Surrogate-model predictions

| Compound | Case | Theory | Result |
|---|---|---|---|
| 4H-SiC | nickel–boron complex (Ni$_{\mathrm{i}}$–B$_{\mathrm{C}}$) | ML-predicted HSE06 | pair binding energy (E$_F$ at the CBM, > 0 is attractive) 0.34 eV |
| monoclinic HfO$_2$ | magnesium–boron complex (Mg$_{\mathrm{Hf}}$–B$_{\mathrm{Hf}}$) | ML-HSE06 | pair binding energy (B$_{\mathrm{Hf}}^{+}$ + Mg$_{\mathrm{Hf}}^{0}$ ⇌ (B$_{\mathrm{Hf}}$–Mg$_{\mathrm{Hf}}$)$^{+}$, > 0 is attractive) 1.53 eV |